Estimates, from a fitted model

compound | ML-estimated room-temperature thermal conductivity [W/(m K)]
Sc2S2Te: 3.4
Hg₀.₉₈Zn₀.₀₂Te: 1.4
Li₂CoSi₃S₈: 1.8
La₀.₉₂₁₂FeB₀.₀₅₈₈O₃: 5.0
V₃Cd₅FO₁₂ (P6₃/m): 1.8
I6NClO2F4: 0.65
Ni₀.₅Zn₀.₅O₂H₂: 3.6
LiCdAs: 4.4
BaPdO₃: 3.8
Rb4MoSe5: 0.77
Ge3Sb2: 12
Gd₃TaTe₇: 0.69
AuSb₂S (Im3̄): 1.2
ordered ZrZn₁.₅Hg₁.₅S₅: 0.9
Nd₂Si₃SO₈: 2.1
ScH₃S₃: 2.9
ZnAl₂Se₃Te: 2.6
Na₆CoAg₂Ge₂S₉: 0.78
Ag₃NbS₃.₃₈Se₀.₆₂: 0.66
Ba₃AlCl₃F₆: 1.4
Tl₉BiS₆: 0.42
LiBiTe₂: 0.70
BaY₂Mn₂O₇F₂ (P1̄): 2.2
Sr3AlN3: 2.1